Surrogate-model predictions

surrogate HSE06 predicts that Hf on O's site next to a vacancy of Hf in HfO2 [Pca21] has a binding energy for (Hf<sub>O</sub>–V<sub>Hf</sub>)<sup>2+</sup> formed from Hf<sub>O</sub><sup>6+</sup> + V<sub>Hf</sub><sup>4-</sup> (energy released on pairing) of 6.37 eV.